Approximate values from a learned model for known or invented materials (not first-principles results).

## Ni2SbTe2 (P63/mmc)
ML-r2SCAN+rVV10 results
plasma frequency: 3.78 eV

## Sn3As2P (I4/mmm)
ML-r2SCAN results
plasma frequency: 8.25 eV